Predictions of a model fitted to DFT for known or invented materials (not calculations):

Task: estimate the ML-r2SCAN+rVV10 result for a film of γ-Sr$_2$GeSe$_4$ (010) on rock-salt LiF (100), lattice match 2 (remark: this method failed a lab check).
Answer: ideal work of separation (W$_{sep}$) 0.32 J/m2

Task: estimate the ML-r2SCAN+rVV10 result for I-43d Sc4C3(100) on Fm-3m CoSi2(110) (remark: this method failed a lab check).
Answer: ideal work of separation (W$_{sep}$) 2.87 J/m2

Task: estimate the ML-r2SCAN+rVV10 result for P21/m TiS3(001) on Cmc21 Si2N2O(010) (remark: this method failed a lab check).
Answer: ideal work of separation (W$_{sep}$) 0.43 J/m2

Q: What does ML-r2SCAN+rVV10 give for a film of tetragonal Ba$_2$ZrO$_4$ (001) on cubic InSb (110) (remark: this method failed a lab check)?
A: The ideal work of separation (W$_{sep}$) is 0.39 J/m2.

Task: estimate the ML-r2SCAN+rVV10 result for a film of cubic CaTe (100) on kesterite Cu$_2$ZnSnS$_4$ (100) (remark: this method failed a lab check).
Answer: ideal work of separation (W$_{sep}$) 0.44 J/m2

Task: estimate the ML-r2SCAN+rVV10 result for a film of rhombohedral KSmS$_2$ (10-11) on monoclinic HfS$_3$ (001) (remark: this method failed a lab check).
Answer: ideal work of separation (W$_{sep}$) 0.20 J/m2

Task: estimate the ML-r2SCAN+rVV10 result for a film of rhombohedral BaNiF$_6$ (10-10) on cubic ScN (100) (remark: this method failed a lab check).
Answer: ideal work of separation (W$_{sep}$) 1.42 J/m2

Task: estimate the ML-r2SCAN+rVV10 result for a film of cubic K$_2$O (110) on tetragonal BaTiO$_3$ (100) (remark: this method failed a lab check).
Answer: ideal work of separation (W$_{sep}$) 2.30 J/m2